Neural-network predictions (not simulated directly).

formula, symmetry, case, theory, remark, result
TiO2 (112) (I41/amd) grown on hexagonal HfB2 (10-11), -, -, ML-r2SCAN+rVV10, this method failed a lab check, work of separation (WoS) 1.86 J/m²
MnY2O4, "Fd-3m, cubic", (311) slab, ML-DFT-r2SCAN, -, ionization potential (IP) 3.60 eV
Na3Zn6Ga3Te13RuS, I-42m, -, ML-HSE06+D3, -, estimated E_gap 1.07 eV
Li6AsS5At, "P1, triclinic", "neutral sulfur vacancy (VS), S-rich conditions", ML-r2SCAN+rVV10, -, defect formation energy 0.98 eV
Al0.8125Ga0.1875As0.9375P0.0625/In0.4375Ga0.5625As0.8125P0.1875 heterostructure (substrate: GaAs(110)), -, -, ML-HSE06+SOC, this method failed a lab check, ΔE_c (second layer relative to the first layer) -0.37 eV
SrTi0.25Hf0.75O3/Sr0.5Ba0.5HfO3 heterostructure (substrate: LaInO3(001)), -, -, an ML model of a dielectric-dependent hybrid+SOC, this method failed a lab check, ΔE_v (first layer relative to the second layer) 0.24 eV
La3MgGa2, "P-3m1, trigonal", "magnesium diffusing interstitially, path: the easiest", ML-r2SCAN on a learned potential's paths, -, migration barrier E_m 0.25 eV
Ta4GaRuB2, "C2/m, monoclinic", -, ML-DFT-r2SCAN, -, estimated E_gap 0.00 eV
glassy Nb0.84Ba0.07La0.05B0.04O1.79N0.34, -, -, ML-r2SCAN with HSE06's shift, a learned potential made the glass; this method failed a lab check, estimated optical band gap E_g from the Tauc plot 3.57 eV
B-ended CuAl2-structured Ta2B (001)/Cr (110) interface, -, -, ML-r2SCAN+rVV10, this method failed a lab check, interfacial cleavage energy 4.84 J/m²
MoRh6Ga5, "Cmmm, orthorhombic", -, ML-DFT-r2SCAN, -, estimated E_gap 0.00 eV
Ni4ZnSiC4, P-6m2, (11-23) surface, ML-DFT-r2SCAN, -, surface energy γ 1.37 J/m²